# ML estimates for materials that may not exist

We ran ML-r²SCAN on Hf and Zr on each other's sites in HfZrFe10 (Pmmm) (charge: 0) and found that its energy to exchange two nearby atoms is 0.0 eV.